These calculated values have been blurred a little, so none is exact.

If approximate HSE06 is used for the phosphorus–aluminum complex (PSi–AlSi) in disilicon dinitride oxide (Cmc2₁), the resulting metastable trap level Et − Ev (0/-) is about 6.97 eV.
The short answer is that the approximate r2SCAN E_form(vacancy) for vacancy-assisted diffusion of substitutional molybdenum on copper sites in copper is 1.15 eV.
When Mg on Ti's site next to a vacancy of O in rutile TiO2 (P42/mnm) (remark: sensitive to the host's soft mode) is treated with approximate HSE06, the trap level Et − Ev (0/-) is 2.8 eV.
Approximate HSE06 metastable trap depth Ec − Et (+/0) for Ga on Zn's site next to a vacancy of In in InGaZnO4 (P2/m, an ordered alloy) (remark: the host may rearrange around Ga_Zn–v_In(+1); Ga_Zn–v_In(0) can rearrange into a lower defect; Ga_Zn–v_In can rearrange into a lower defect): 1.30 eV.
Checked the approximate r2SCAN Qd for Ge migration by the vacancy mechanism in Ti (P63/mmc, hcp, on Ti's site, paired with a vacancy of Ti) and got 3.42 eV.
Our approximate r2SCAN estimate of the upper bound to the energy barrier for 2D migration in the (0 1 0) plane for diffusion of interstitial chromium in hafnium oxide (Pca2₁, polar orthorhombic, net charge 0, unpaired electrons: 2) (remark: If the spin changes on the way, to 4 unpaired electrons, the barrier in r2SCAN could be as low as 1.75 eV; If the spin changes on the way, to 4 unpaired electrons, the barrier in HSE06 could be as low as 1.60 eV) is about 2.62 eV.
At the approximate HSE06 + SOC level, the CBO (GaAs₀.₃₁₂₅Sb₀.₆₈₇₅ − In₀.₃₇₅Ga₀.₆₂₅As) for In0.375Ga0.625As/GaAs0.3125Sb0.6875 on InP(001) is about 0.7 eV.
In the approximate HSE06 description of C on O's site next to Sc on Zr's site in monoclinic ZrO2 (P21/c) (remark: C_O–Sc_Zr(+3) has rearranged away from the named sites), the metastable trap depth Ec − Et (4+/3+) is 3.47 eV.
The VBO (Mo₀.₅W₀.₅Se₂ − PtSeTe) for a PtSeTe/Mo₀.₅W₀.₅Se₂ heterobilayer (remark: this method failed a lab check: barrier for holes), according to approximate r2SCAN+rVV10 with HSE06 band edges, is -0.86 eV.
Checked the approximate HSE06 + SOC CBO (MgS₀.₃₁₂₅Se₀.₆₈₇₅ − Zn₀.₆₂₅Cd₀.₃₇₅Se) for the ZnCdSe (Zn fraction 0.625)/MgSSe (Se fraction 0.6875) heterojunction on a (001) InP substrate and got 0.8 eV.
For the Zn₀.₆₈₇₅Mg₀.₃₁₂₅Se₀.₀₆₂₅Te₀.₉₃₇₅/Hg₀.₁₈₇₅Mg₀.₈₁₂₅Se₀.₈₇₅Te₀.₁₂₅ heterojunction on a (110) GaSb substrate, the VBO (Zn₀.₆₈₇₅Mg₀.₃₁₂₅Se₀.₀₆₂₅Te₀.₉₃₇₅ − Hg₀.₁₈₇₅Mg₀.₈₁₂₅Se₀.₈₇₅Te₀.₁₂₅) at the approximate HSE06 + SOC level of theory is about 1.1 eV.
